Approximate values from a learned model for possibly hypothetical materials

Compound  Space group  Functional  Remark  Result
Y₉As₅CS₃  R3̄m  ML-r²SCAN  -  bulk modulus B 88 GPa
film of KI(100) [Fm3̄m] on KrF₂(101) [I4/mmm]  -  ML-r²SCAN+rVV10  this method failed a lab check  ideal work of separation (W_sep) 0.44 J/m²
Cs₄Hg₃ZnIn₂Fe₂Te₁₂  C2/c  ML-HSE06  -  estimated VBM–CBM gap 1.49 eV
NaGe₃N₄  P1̄  ML-r²SCAN+rVV10  -  hole mass 2.09 mₑ
CdBr₂(0001) [P6₃mc] [4H polytype] on GaN(110) [F4̄3m]  -  ML-r²SCAN+rVV10 with HSE06 band edges  -  valence band offset Ev(film) − Ev(substrate) -1.64 eV
SiO₂ with an AuGa metal gate  -  ML-r²SCAN  a learned potential made the glass  work of adhesion Wad for rigid separation 0.15 J/m²
monolayer WSSe (Se side down) supported on TaC(100)  -  ML-r²SCAN+rVV10  -  work of adhesion W_adh for rigid separation 0.54 J/m²
amorphous titanium barium zirconium oxide (Ba/(Ti+Ba+Zr) = 0.08, Zr/(Ti+Ba+Zr) = 0.06)  -  ML-r²SCAN with HSE06's shift  a learned potential made the glass; this method failed a lab check  estimated Tauc bandgap Eg 4.09 eV